Machine-learning estimates for known or invented materials (not simulated directly).

[ML-r²SCAN and HSE06] Cu2O(SeO4) (C2/m): static dielectric constant = 8.5
[ML-r2SCAN] orthorhombic BiHoSi (111) (Cmcm): work function = 3.99 eV
[ML-r2SCAN] cubic Mn4MoNb (331) (F-43m): surface energy = 2.40 J/m²
[ML-r2SCAN] orthorhombic Al4Ti3Ge (Pmmm), neutral Ge vacancy defect, Ge-rich: formation energy = 1.60 eV
[ML-HSE06 + SOC] In0.5Ga0.5As/In0.625Al0.375As on In0.375Al0.625As(001) (remark: this method failed a lab check): electron barrier from the first layer into the second = 0.32 eV
[ML-HSE06 + SOC] In0.6875Ga0.3125P/GaAs heterojunction, (001) orientation, at the in-plane lattice constant of AlSb (remark: this method failed a lab check): hole barrier from the first layer into the second = -0.42 eV
[ML-r²SCAN+rVV10 with HSE06 band edges] cubic KF(100) deposited on rhombohedral KYS2(10-14): valence offset (film less substrate) = -4.45 eV
[ML-HSE06] tetragonal BaCs2F4 (I4/mmm): estimated band gap = 7.19 eV
[ML-r²SCAN+D3] a-As23S46Se28Si3 (remark: a learned potential made the glass): estimated gap without tail states = 1.96 eV
[ML-r²SCAN+rVV10 with HSE06 band edges] C2/m CuAl(11-2) on Pnma ScAlO3(100) (remark: this method failed a lab check): electron barrier = 2.11 eV
[ML-r2SCAN] KIn5O6 (P21/m): estimated band gap = 1.52 eV
[ML-r2SCAN] cubic Bi3Sc4 (100) (I-43d): surface energy = 0.83 J/m²
[ML-r²SCAN+rVV10] monoclinic Y6BTe5 (C2/m): plasma frequency = 3.03 eV
[ML-r2SCAN] amorphous SiO2/HfO2 with an oxide layer of 75% Sn and 25% Nd (remark: a learned potential made the glass; this method failed a lab check; the HfO2 is largely crystalline): threshold shift = -0.168 V
[ML-r2SCAN] triclinic LuV2SnSbAsRh3 (11-1) (P-1), from the bulk band edges: ionization potential = 4.36 eV
[ML-GW (G0W0 from r²SCAN)] tetragonal Rh7CoTi28Hf4 (I-42m): estimated band gap = 0.58 eV